Estimates, from a fitted model

For each compound: ML-estimated band gap [eV]; ML-estimated shear modulus G [GPa]
ClLa₂O₉P₂: 6.80 39.5
K2Hg3O4: 2.50 15.3
B₃Eu₃La₄O₃₃W₆: 3.56 49.4
K₁.₉₅Li₀.₀₅PdCl₆: 1.92 7.9
Sr₀.₀₂Mg₁.₉₈SiO₄: 8.36 86
N₃PSr₂: 3.39 53
CuInS₀.₂Se₁.₈ (I4̄2d, tetragonal): 0.98 22.5
AlZnAsO: 1.97 42.9
GeIn6S10: 2.12 21.7
Ba₀.₈Ca₀.₂FeO₂: 1.59 43.1
K₃NdO₁₂S₃: 7.10 19.5
Ba0.6Mg0.4O: 5.06 41.1
Cs₂Ga₂Pd₃S₇: 1.80 12.0
Cs₂SnI₅.₈₈Br₀.₁₂: 1.30 5.1
Cl₆NaRb₂Y: 6.77 10.6
NaIn₀.₉₄Fe₀.₀₆O₂: 3.18 58